Machine-learning estimates for materials that may not exist:

Calculations on LaMn3Cu6Si2Ru (I-4m2) with ML-r2SCAN meta-GGA yield a bare plasma frequency ω_pl of 2.41 eV. With ML-r2SCAN meta-GGA, we obtain for the (312) surface of Cr5B2P (I4/mcm) a work function φ of 4.39 eV. With ML-r2SCAN+U, we obtain for a neutral oxygen vacancy (V_O) in Zn2Cd3CrO8 (R-3m, no. 166) (O-rich) a defect formation enthalpy ΔH_f of 1.50 eV. Calculations on amorphous Zr63Hf37 oxynitride with 94% N with ML-r2SCAN+rVV10 (remark: a learned potential made the glass) yield a modulus of elasticity of 163 GPa. With ML-HSE06 hybrid DFT, we obtain for yttrium replacing hydrogen (Y_H) in H2SrO3 (C2/c, no. 15) (remark: further charges may be stable) a transition level ε(+/0) measured from the VBM of 3.08 eV. With ML-r2SCAN meta-GGA, we obtain for La2TeO6 (P21) a shear modulus μ of 45.8 GPa. With ML-r2SCAN+rVV10, we obtain for monolayer WS2 on Rh(100) a work of adhesion W_adh for rigid separation of 1.66 J m⁻². With ML-r2SCAN meta-GGA, we obtain for YNi3 on a c-BN(110) substrate an interfacial energy of 3.18 J m⁻².